Machine-learning estimates for materials that may not exist (not simulated directly).

## Y3IrAu2 [Cmmm]
ML-r2SCAN meta-GGA results
700–1350 nm absorption cross section per volume of a sphere in water in the small-particle limit: 7.73 μm²/μm³